Machine-learning estimates, not calculations

monoclinic HfO₂ (P2₁/c), vacancy-tellurium pair (Vac_{O}–Te_{O}) | ML-DFT-HSE06 | binding energy for neutral defects (positive = bound) 1.02 eV
tetragonal rutile SnO₂, hydrogen-silicon pair (Hᵢ–Si_{O}) | surrogate DFT-HSE06 | binding energy for neutral defects (positive = bound) 1.48 eV
alpha-GaN, vacancy-silver pair (Vac_{Ga}–Ag_{Ga}) | ML-DFT-HSE06 (remark: shallow levels aren't counted) | (-1/-2) double acceptor level above the valence band 2.06 eV
CaF2 (Fm-3m), Se on F's site next to a vacancy of Ca | estimated DFT-HSE06 (remark: shallow levels aren't counted) | (+2/+1) double donor level below the conduction band 7.67 eV
zinc-blende BN, scandium-carbon pair (Sc_{B}–C_{N}) | ML-predicted DFT-HSE06 (remark: shallow levels aren't counted) | (+1/0) donor level above the valence band 0.71 eV
diamond cubic Si (Fd3̄m), sodium-phosphorus pair (Naᵢ–P_{Si}) | estimated DFT-HSE06 | binding energy for (P_{Si}–Naᵢ)⁰ from P_{Si}⁺¹ + Naᵢ⁺¹ + 2 e⁻ (positive = bound) 0.07 eV
hexagonal La₂O₃, tantalum-calcium pair (Ta_{La}–Ca_{La}) | estimated DFT-HSE06 | binding energy for (Ca_{La}–Ta_{La})⁺² from Ca_{La}⁰ + Ta_{La}⁺² (positive = bound) 0.39 eV
B4 ZnO, manganese-silver pair (Mn_{Zn}–Ag_{Zn}) | ML-DFT-HSE06 (remark: shallow levels aren't counted) | (+2/+1) double donor level below the conduction band 2.35 eV
θ-Al2O3 (C2/m), C on Al's site next to C on O's site | ML-estimated DFT-HSE06 | binding energy for (C_{Al}–C_{O})⁺³ from C_{Al}⁺¹ + C_{O}⁺² (positive = bound) 3.07 eV
ordered Hf₀.₅Zr₀.₅O₂ (Pc), iron-fluorine pair (Feᵢ–F_{O}), an ordered alloy | ML-DFT-HSE06 | binding energy for (F_{O}–Feᵢ)⁺² from F_{O}⁺¹ + Feᵢ⁺¹ (positive = bound) -0.12 eV
AlN (P63mc), vanadium migration by the interstitial mechanism, wurtzite, charge +3 | ML-estimated DFT-r2SCAN | migration barrier 2.01 eV
zinc-blende InP (F4̄3m), copper-rhenium pair (Cuᵢ–Re_{In}) | ML-predicted DFT-HSE06 (remark: shallow levels aren't counted) | (+3/+2) triple donor level above the valence band 0.25 eV